Learned estimates of DFT results for known or invented materials.

At the ML-r2SCAN+rVV10 level, amorphous Ti oxynitride with 21% N (remark: a learned potential made the glass) shows a modulus of elasticity in tension of 149 GPa.
According to ML-r2SCAN+rVV10, glassy GeO2–BaO (53 mol% GeO2, 47 mol% BaO) (remark: a learned potential made the glass) has a modulus of elasticity in tension of 48.9 GPa.
At the ML-r2SCAN+rVV10 level, glassy Hf0.45Y0.24Al0.21Zr0.1O1.59N0.12 (remark: a learned potential made the glass) shows a modulus of elasticity in tension of 139 GPa.
At the ML-r2SCAN meta-GGA level, glassy Si56B44 (remark: a learned potential made the glass; the modulus is about 15% above a fully relaxed glass's) shows a modulus of elasticity in tension of 119 GPa.
At the ML-r2SCAN+rVV10 level, amorphous As33Ge28Te31Se8 (remark: a learned potential made the glass) shows a modulus of elasticity in tension of 26.2 GPa.
According to ML-r2SCAN+rVV10, amorphous As31Ge15Te34Se20 (remark: a learned potential made the glass) has a modulus of elasticity in tension of 19.4 GPa.
At the ML-r2SCAN+rVV10 level, glassy B0.67Si0.33O1.11N0.37 (remark: a learned potential made the glass) shows a modulus of elasticity in tension of 59 GPa.
According to ML-r2SCAN+rVV10, glassy Y56In19As6Se19 (at.%) (remark: a learned potential made the glass) has a modulus of elasticity in tension of 58 GPa.